Surrogate-model predictions for known or invented materials (not first-principles results).

We ran ML-r2SCAN+rVV10 with HSE06 band edges on Ag on Mg's site in MgZnSe2 [Pmn21] (in the growth that favours it most) (remark: further charges may be stable) and found that its defect formation energy with E$_F$ halfway between the VBM and CBM is 0.29 eV.
When the (201) surface of InAuPd$_4$ [P4/mmm, #123] is calculated with ML-DFT-r2SCAN, the electron work function is 4.88 eV.
We ran ML-r2SCAN+rVV10 on NiSc$_5$Te$_4$ [I4/mmm, #139] and found that its plasma frequency is 2.48 eV.
When the (210) surface of La6YRh4 [P1] is calculated with ML-r2SCAN+rVV10, the surface energy γ is 0.98 J/m2.
We ran ML-DFT-PBEsol on the (111) surface of V$_2$Ti$_4$B [Fd-3m, #227] and found that its surface energy γ is 2.32 J/m2.
When Zn$_2$NiLa$_4$ [C2/m, #12] is calculated with ML-DFT-r2SCAN, the plasma frequency is 2.63 eV.
When the β-Al$_{0.75}$In$_{0.5}$Ga$_{0.75}$O$_3$/β-Al$_{1.25}$In$_{0.5}$Ga$_{0.25}$O$_3$ heterojunction, (001) orientation, at the in-plane lattice constant of β-Al$_{1.5}$Ga$_{0.5}$O$_3$ is calculated with an ML model of a dielectric-dependent hybrid with spin–orbit coupling (remark: this method failed a lab check), the valence-band offset (β-Al$_{0.75}$In$_{0.5}$Ga$_{0.75}$O$_3$ minus β-Al$_{1.25}$In$_{0.5}$Ga$_{0.25}$O$_3$) is 0.21 eV.
We ran ML-DFT-r2SCAN on dimanganese arsenide [Pnma, #62] and found that its plasma frequency is 1.91 eV.
We ran ML-r2SCAN with HSE06's shift on melt-quenched amorphous Nb–Y–Ta–O (15.4 at.% Nb, 12.5 at.% Y, 4.2 at.% Ta and 67.8 at.% O) (remark: a learned potential made the glass; this method failed a lab check) and found that its predicted Tauc band gap is 4.45 eV.
When the (01-1) surface of Mn$_{15}$Ca$_8$SiBP$_{15}$ [P1, #1] (from the bulk band edges) is calculated with ML-r2SCAN+rVV10, the ionization potential (IP) is 3.96 eV.
When the (20-1) surface of GaSb$_{15}$Cl$_{48}$ [Cm, #8] is calculated with ML-r2SCAN+rVV10, the surface energy γ is 0.15 J/m2.
We ran ML-r2SCAN+rVV10 on amorphous La55Al45 oxynitride with 12% N (remark: a learned potential made the glass) and found that its ΔE$_{form}$ is -3.24 eV atom⁻¹.
We ran ML-DFT-r2SCAN on Mg$_9$Sb$_2$PN$_3$ [P4/mmm, #123] and found that its low-frequency dielectric constant is 27.4.
We ran ML-DFT-r2SCAN on the (10-13) surface of VOsB$_4$ [P6/mmm, #191] and found that its surface energy γ is 2.31 J/m2.
When Cu$_8$Ca$_{15}$BaO$_{24}$ [C2, #5] is calculated with ML-r2SCAN+U, the bulk elastic modulus is 121 GPa.
When LiPb(10-11) deposited on ThSe$_2$(001) is calculated with ML-r2SCAN+rVV10 with HSE06 band edges (remark: this method failed a lab check), the Schottky barrier height for electrons is 0.02 eV.
When Fm-3m SrS(100) on P63/mmc WSe2(0001) is calculated with ML-r2SCAN+rVV10 with HSE06 band edges, the valence-band offset (SrS minus WSe$_2$) is -0.22 eV.
When the (010) surface of lutetium(III) selenide [C2/m, #12] (from the bulk band edges) is calculated with ML-DFT-HSE06, the ionization potential (IP) is 5.63 eV.
We ran ML-r2SCAN+rVV10 on Si$_6$PTe$_3$Se$_2$ [C2/m, #12] and found that its ΔH$_f$ is -0.02 eV atom⁻¹.
When the (12-32) surface of Au$_3$Rh$_3$Mg$_2$ [R-3m, #166] is calculated with ML-r2SCAN+rVV10, the electron work function is 4.61 eV.
We ran ML-DFT-r2SCAN on Mg$_3$Ag$_2$Sb$_2$Pd [P6$_3$mc, #186] and found that its plasma frequency is 2.81 eV.
When the (20-21) surface of Hf3Au2In3 [P-62m] is calculated with ML-DFT-PBEsol, the surface energy γ is 1.47 J/m2.
When a Bi(01-12)/Ra(110) junction is calculated with ML-r2SCAN+rVV10 (remark: this method failed a lab check), the interface separation energy is 1.15 J/m2.
When CuIn2Cr3Se8 [R3m] is calculated with ML-DFT-HSE06, the predicted E$_{gap}$ is 0.66 eV.
When melt-quenched amorphous Al–O–N (40.9 at.% Al, 54.3 at.% O and 4.7 at.% N) is calculated with ML-r2SCAN with HSE06's shift (remark: a learned potential made the glass; this method failed a lab check), the predicted Tauc band gap is 5.14 eV.
When BiBaBSe$_4$ [P2$_1$/m, #11] is calculated with ML-r2SCAN+rVV10, the low-frequency dielectric constant is 29.6.
When In$_3$Mg$_2$Ba [P6$_3$/mmc, #194] is calculated with ML-DFT-r2SCAN, the plasma frequency is 4.21 eV.
We ran ML-r2SCAN+rVV10 on amorphous Zr19Fe10Se71 (remark: a learned potential made the glass) and found that its Young's modulus is 29.4 GPa.
When Zn$_2$AgSc$_3$ [P4/mmm, #123] is calculated with ML-DFT-r2SCAN, the bulk elastic modulus is 84 GPa.
We ran ML-r2SCAN+rVV10, quasi-harmonic to first order on CdGa2GeSb2As2 [P1] and found that its r2SCAN-calculated average linear thermal expansivity at T = 300 K is 6.5 ×10⁻⁶ K⁻¹.
When the (010) surface of FHf$_2$Pt$_3$Sn$_2$Bi [Cmc2$_1$, #36] is calculated with ML-DFT-r2SCAN, the surface energy γ is 0.48 J/m2.
We ran ML-DFT-r2SCAN on RhSc$_3$Y$_3$Si$_2$ [Amm2, #38] and found that its ΔH$_f$ is -0.73 eV atom⁻¹.